Estimates, from a fitted model

Table. ML-estimated high-frequency dielectric constant.
CoRu0.1Ti1.9O5 (cobalt ruthenium titanium oxide) 5.2
GaTiO3 (Pnma) 4.4
BAs5O14 3.0
Sn2OsSeS3 10
Ga0.94In0.06P (gallium indium phosphide) (#216) 9
NiTa2F12 (nickel tantalum fluoride) (#2) 2.2
K3Tb2I9 (potassium terbium iodide) 3.6
HgAl2O4 3.6
RbBaReO5 (rubidium barium rhenium oxide) 3.6
Se0.08O0.92 2.6
CuSc2IrO6 8.0
Na3Ni2O4 (sodium nickel oxide) 4.2
Cs3ScP2O8 2.8
Si3Os2S3 13
Mg2CdTe3As4 10
Al0.8Ga0.2N 4.3